Estimates, from a fitted model

Each compound, then its ML-estimated ionization potential I_p [electron volts]
CsC7ClF4: 6.61
Cd4LiSb3: 4.68
RhV3S6: 5.83
LiLa6N3Cl10: 6.38
Pb3CoS4: 5.00
Sn2Ag2P2SeS7: 5.66
Cu1.92Li0.08SnS3: 5.51
ZrS0.7Se1.3: 6.42